These notes report only estimates from a machine-learned model of what the named methods would give, not calculations or measurements. Some random noise has been added.

In this work, the complex binding energy (energy cost of separating the pair) for neutral defects for Hf_{La}-V_{La} in rhombohedral lanthanum aluminate at the ML-estimated HSE06 hybrid DFT level is 3.4 eV.
Within ML-estimated r²SCAN+rVV10, the impurity-modified work of separation for In (101) deposited over 13.3 atoms/nm² of chromium on MgB$_{2}$ (10-11) (aluminium diboride structure) (remark: this method has passed no lab check, and failed one on pairs that react) comes to about 3.07 J/m².
If ML-estimated HSE06 hybrid DFT is used for Co on Si's site next to Mg on Si's site in diamond cubic Si (Fd-3m), the resulting binding energy of the complex (positive = bound) for neutral defects is 1.24 eV.
Using ML-estimated r2SCAN meta-GGA, we find that the interface segregation energy (lowest-energy interface site minus semiconductor bulk site) for one lithium atom in an interstitial position at the boundary between SiGe (100) and a film of YAs (remark: an idealized interface) is -0.8 eV.
Within the ML-estimated HSE06 hybrid DFT approximation, the complex binding energy for neutral defects (positive = bound) for Ge on Si's site next to Pt on Si's site in diamond cubic Si (Fd-3m) takes the value about -0.3 eV.
The ML-estimated HSE06 hybrid DFT prediction for the E_bind for neutral pair from neutral constituents (> 0 is attractive) of a nearest-neighbor Cu_Ti–Mo_Ti pair in rutile TiO2 (P4_2/mnm) is 1.9 eV.
The ML-estimated HSE06 hybrid DFT value of the pair binding energy for a single ruthenium adatom and an extra chromium atom on the monolayer side by side in 1L-WS$_{2}$ (remark: all defects neutral) is 2.2 eV.
If ML-estimated HSE06 hybrid DFT is used for a vacancy of Te next to interstitial Al in zinc-blende CdTe (F-43m), the resulting pair binding energy (energy cost of separating the pair) for neutral pair from neutral constituents is about 1.8 eV.
Next is the B–Mo complex ($\mathrm{B_{i}}$–$\mathrm{Mo_{In}}$) in CuAu-I ordered As$_{2}$GaIn (ordered alloy phase), where ML-estimated HSE06 hybrid DFT puts the binding energy (positive if they attract) (between neutral defects) at 0.9 eV.
ML-estimated r2SCAN meta-GGA predicts the relaxed interfacial work of separation for the Ba (110)/Ni$_{2}$Si (100) (Co2Si structure) interface after the addition of nitrogen at a dose of 4.8e14 cm^-2 (remark: not checked against measurements) to be 1.2 J/m².
Property: relaxed work of separation (cost per unit area of detaching the film, with the impurity on the more favourable face); system: an interface holding hydrogen impurities at 1.0e15 cm⁻² between CuZn (110) and Ni$_{2}$Si (210) (Co2Si structure) (remark: this method has passed no lab check, and failed one on pairs that react); ML-estimated r²SCAN+rVV10 value: 2.0 J/m².
For reference, the ML-estimated r2SCAN meta-GGA interface segregation energy (referenced to the dopant inside the semiconductor, negative if the best interface site attracts it) for antimony occupying one Si site at the buried interface of ZrCu$_{5}$-covered Si (111) (remark: an idealized interface) is -0.68 eV.
With exchange and correlation described by ML-estimated HSE06 hybrid DFT, the binding energy for neutral defects (positive if bound) for Ru on Ge's site next to interstitial Zn in zinc-blende SiGe (F-43m, an ordered alloy) is 2.0 eV.
The work of separation after relaxation that ML-estimated r²SCAN+rVV10 assigns to KBr (001) (rock salt structure) coated with Tl (0001), with 4.7e14 aluminum atoms per square centimetre at the boundary (remark: this method failed a lab check: a work of adhesion's change between two substrates) is 0.2 J/m².
We consider interstitial Ni next to interstitial Ta in h-BN (P63/mmc), for which the ML-estimated HSE06 hybrid DFT binding energy of the complex (neutral defects, isolated defects minus complex) is 1.8 eV.
In ML-estimated r2SCAN meta-GGA, the film-substrate work of separation (including relaxation, with the impurity remaining on the surface where it is more stable) associated with TiN (001) deposited over nitrogen at 0.41 monolayer coverage on HfSi (111) (FeB structure) (remark: not checked against measurements) is about 0.1 J/m².
